At the ML-r2SCAN+rVV10 and r2SCAN level, RaAs (space group P-62m) shows a magnitude of the hydrostatic piezoelectric coefficient dh of 0.10 pC/N.

At the ML-DFT (r2SCAN) level, Ca2CoPd3Ge4 (space group P3m1) shows an rms band velocity at the Fermi level of 4.66 ×10⁵ m/s.

At the ML-DFT (r2SCAN) level, Sc2Ta7Ga4Ir2 (space group Cccm) shows a compressional wave velocity of 4.61 km/s.

At the ML-DFT (r2SCAN) level, Y4Ag3Pd2 (space group P2/m) shows an imaginary part of the interband dielectric function at 0.5 eV of 85.

According to ML-DFT (r2SCAN), Sr3Y7Ir3Ru2 (space group R-3m) has an energy of formation including the spin-orbit interaction of -0.41 eV atom⁻¹.

At the ML-hybrid DFT (HSE06) level, Pb2CdPoO6 (space group P21/c) shows a birefringence of 0.077.

At the ML-DFT (r2SCAN) level, Mg4Zr2SnPbO12 (space group R3) shows a largest squared electromechanical coupling coefficient for thickness vibration of 1.49 %.

According to ML-r2SCAN, against HSE06's band edges, interstitial Sn in Ba2ZnO3 (space group C2/c) has a deepest defect energy level (above the VBM or below the CBM, whichever is closer) of 2.01 eV.

According to ML-r2SCAN + SOC, Gd2H4Se (space group R-3m) has a spin-splitting parameter α of the conduction band of 0.0000 eV Å.

At the ML-DFT (r2SCAN) level, LaReB2CO10 (space group Pca21) (evaluated at temperature T = 300 K) shows a median MFP of heat-carrying phonons of 7.4 nm.

According to ML-r2SCAN+rVV10 shifted to the HSE06 gap, In5Br9 (space group R-3c) has a refractive index at 589 nm of 2.27.

According to ML-HSEsol, Sr7AgCa8S16 (space group P-1) has a mass density of 3.27 g/cm3.

According to ML-DFT (r2SCAN), LaCu (space group Pbcm) has an imaginary part of the interband dielectric function at 0.5 eV of 83.

At the ML-r2SCAN+U level, CoVO3 (space group Cmcm) shows an elastic stiffness C11 of 237 GPa.

According to ML-r2SCAN+rVV10, Sn(100) deposited on rock salt-structured HfN(110) (remark: this method failed a lab check) has a θc of 0 degrees.

According to ML-DFT (r2SCAN), AlNbO4 (space group C2/m) (evaluated at temperature T = 300 K) has a phonon thermal conductivity parallel to c of 14.0 W m-1 K-1.

At the ML-DFT (r2SCAN) level, Sc2In2Sn4Pt3 (space group P21/m) shows a color coordinate L* of 80.8.

At the ML-DFT (r2SCAN) level, a (010)-oriented surface of TiSn7O16 (space group Cmmm) (from the bulk band edges) shows an electron affinity of 5.86 eV.

According to ML-r2SCAN + SOC, Mg15ZnO16 (space group Im-3m) has a r2SCAN-calculated gap including spin-orbit effects of 5.16 eV.

According to ML-DFT (r2SCAN), Sc4CuZn (space group P4/mmm) has a spin polarization at the Fermi level of 20 %.

According to ML-DFT (r2SCAN), Y2Co3CuGe4 (space group P-4m2) has a d(log moment)/d(log volume) of 2.05.

At the ML-DFT (r2SCAN) level, Sc2RuGaC (space group P4/mmm) shows a volume per atom of 15.5 Å³/atom.

According to ML-DFT (r2SCAN), Zn4PbP10 (space group R3m) has a conduction-band effective mass parallel to the ab plane of 0.272 m₀.

At the ML-hybrid DFT (HSE06) level, Ba3Na4Ti3HN7 (space group I41/a) shows a mass density of 4.26 g/cm3.

According to ML-r2SCAN shifted to the HSE06 gap + SOC, Sr5SSe4 (space group I4/m) has a limiting efficiency of a 0.5-micrometre-thick solar cell based on the direct absorption spectrum of 0.7 %.

At the ML-r2SCAN+rVV10 level, Mn5H6N2O5 (space group P-1) shows an electron DOS effective mass of 3.4 m₀.

At the ML-DFT (r2SCAN) level, Be9Co4B3Pt8 (space group P4/mmm) shows a DOS at EF of 0.244 per eV per atom.

At the ML-DFT (r2SCAN) level, Ti2Rh3Pd3 (space group I4/m) shows a hyperbolic bandwidth of 0.000 eV.

At the ML-DFT (r2SCAN) level, NiThN2 (space group I4/mcm) shows a reflectance at 633 nm of 31.2 %.

At the ML-r2SCAN+rVV10 level, CsRb3Au6Te5 (space group P31m) shows a crystal binding energy relative to isolated atoms of 3.17 eV atom⁻¹.

According to ML-r2SCAN shifted to the HSE06 gap, SmAl2O4Cl (space group P-43m) has a limiting efficiency of a 0.5-micrometre-thick solar cell based on the direct absorption spectrum of 0.0 %.

At the ML-DFT (r2SCAN) level, BaCa19 (space group P4/mmm) shows an elastic stiffness C33 of 20 GPa.